Surrogate-model predictions.

ML-hybrid DFT (HSE06) run on Zn2Si2SbAs3 (C2), point defect Li_{Zn} (remark: further charges may be stable) finished: transition level above valence band (0/-1) = 0.02 eV
ML-DFT (r2SCAN) run on SmMgTl (P-62m) finished: shear modulus = 41.4 GPa
ML-DFT (r2SCAN) run on VSbO5(0 2 1) surface (P212121) finished: ionization energy = 8.38 eV
ML-r2SCAN+rVV10 run on a-Se-Ge-In-Te (30 at.% Ge, 10 at.% In and 7 at.% Te, balance Se) (remark: a learned potential made the glass) finished: formation energy = -0.24 eV/atom
ML-DFT (r2SCAN) run on LaTa3Si2 (Imma) finished: plasma frequency = 3.05 eV
ML-r2SCAN+rVV10 run on MgCe2Te3 (P-3m1) finished: shear modulus = 25.2 GPa
an ML model of a dielectric-dependent hybrid+SOC run on BaTiO3/PbTiO3 on Sr0.5Pb0.5Zr0.25Ti0.75O3(001) (remark: this method failed a lab check) finished: hole barrier from the first layer into the second = -0.86 eV
ML-hybrid DFT (HSE06) run on Nd2W3O12 (Pbcn) (remark: 4f levels left out) finished: estimated band gap = 6.33 eV
an ML model of a dielectric-dependent hybrid+SOC run on β-Al0.75Ga1.25O3/β-Al1.5In0.5O3 heterojunction (substrate: β-Al0.5In0.5GaO3(−201)) (remark: this method failed a lab check) finished: electron barrier from the first layer into the second = 0.51 eV
ML-DFT (r2SCAN) run on Mo3Fe2Sc10 (P2/m) finished: estimated band gap = 0.00 eV
ML-DFT (r2SCAN) run on Zn impurity in Au at T = 550 K finished: free energy of segregation to grain boundaries = -0.18 eV
ML-r2SCAN on a learned potential's paths run on Ga7ScP8 (P3c1), migration of the Sc interstitial, ion charge: 3, path: the easiest finished: migration barrier = 1.39 eV
ML-DFT (r2SCAN) run on Pd2Ga on AlN(000-1) finished: interface energy = 2.17 J/m²
ML-DFT (r2SCAN) run on Ti4P3Rh (P63/mmc) finished: shear modulus = 75 GPa
ML-DFT (r2SCAN) run on ScAlHg9Ge4F24 (R3m) finished: plasma frequency = 2.58 eV
ML-r2SCAN+U run on ZrNiO3 (R3c) finished: hole mass = 6.2 m_e
ML-r2SCAN+rVV10 with HSE06 band edges run on film of TiN (100) on AlInAs2 (001) [zincblende (100)] (remark: this method failed a lab check) finished: electron barrier = 0.47 eV
ML-DFT (r2SCAN) run on Na6Nb5SbF36 (P2/m) finished: shear modulus = 10.9 GPa
ML-r2SCAN+rVV10 with HSE06 band edges run on Tl2Fe3S4 (Ibam), point defect Sb_{S} (remark: further charges may be stable) finished: transition level above valence band (0/-1) = 0.64 eV
ML-DFT (r2SCAN) run on Ni5Pd4(1 0 3) surface (Immm) finished: work function = 4.66 eV
ML-DFT (r2SCAN) run on ZrTi3N (I422), (110) surface finished: surface energy = 2.12 J/m2
ML-DFT (r2SCAN) run on amorphous Y45Si43Sr12 oxynitride with 39% N (remark: a learned potential made the glass) finished: estimated gap with tail states = 3.18 eV
ML-r2SCAN+rVV10 run on HfB2 (10-11)/NbRu (110) interface (remark: this method failed a lab check) finished: work of separation = 4.44 J/m²
ML-r2SCAN+rVV10 run on amorphous Sn43Zn39In18 oxide (remark: a learned potential made the glass) finished: density = 6.40 g/cm³